compound & space group & method & hole DOS effective mass [mₑ] \\
\hline
Si3O3N2 & Cmc21 & ML-DFT (r2SCAN) & 4.8 \\
C28H24N8O10Mg & P-1 & ML-r2SCAN+rVV10 & 9.5 \\
C9H17NO3 & P-1 & ML-r2SCAN+rVV10 & 11.6 \\
CaThBr6 & Pmma & ML-r2SCAN+rVV10 & 2.18 \\
CsNa2Sb & Fm-3m & ML-r2SCAN+rVV10 & 3.58 \\
CsKZrS3 & C2/m & ML-r2SCAN+rVV10 & 4.1 \\
Y3TaO7 & Cmcm & ML-DFT (r2SCAN) & 2.29 \\
ScLiSe2 & I41md & ML-DFT (r2SCAN) & 1.01 \\
P5Br8N4O6 & P-1 & ML-r2SCAN+rVV10 & 7.0 \\
K3Sr2NpSe6 & C2/m & ML-r2SCAN+rVV10 & 6.6 \\
LaGaTe3 & P-1 & ML-DFT (r2SCAN) & 0.84 \\
Li3Ag3Pd2F14 & Cm & ML-r2SCAN+U & 12.4 \\
C30H22As6 & P-1 & ML-r2SCAN+rVV10 & 6.4 \\
genthelvite (Zn4Be3Si3O12S) & - & ML-DFT (r2SCAN) & 17.6 \\
C18H12V2O2 & P-1 & ML-r2SCAN+rVV10 & 15.9 \\
NaFe4HC13O13 & Cc & ML-r2SCAN+rVV10 & 20.5 \\
TlInGeI6 & F-43m & ML-r2SCAN+rVV10 & 2.17 \\
K3Bi2ScS6 & C2/m & ML-r2SCAN+rVV10 & 3.02 \\
C3H16N2W8P2 & C2/c & ML-r2SCAN+rVV10 & 3.69 \\
C12H22Al12Cl12N4 & P-1 & ML-r2SCAN+rVV10 & 8.1 \\
CuAm2(SO4)2(UO3)2 & P-1 & ML-DFT (r2SCAN) & 12.1 \\
Ca2PdMoO6 & P21/c & ML-r2SCAN+U & 4.9 \\
ZrSn3O8 & Pmn21 & ML-DFT (r2SCAN) & 2.27 \\
C24H26N2O2Pd2 & P-1 & ML-r2SCAN+rVV10 & 10.4 \\
Sr2In2O5 & Pnma & ML-DFT (r2SCAN) & 1.47 \\
BaSn3O4 & P21/c & ML-r2SCAN+rVV10 & 1.21 \\
ordered Cs0.2Li0.8Cl & P42mc & ML-r2SCAN+rVV10 & 5.0 \\
CsRbTl2Te2 & P-3m1 & ML-r2SCAN+rVV10 & 1.66 \\
Pm3Y3ScTlO12 & Cm & ML-DFT (r2SCAN) & 4.4 \\
Rb2ScCrS4 & P2/m & ML-DFT (r2SCAN) & 1.80 \\
Na2SO4·8H2O & P-1 & ML-r2SCAN+rVV10 & 19.7 \\
Rb4Zn2SnGe & Amm2 & ML-DFT (r2SCAN) & 1.67 \\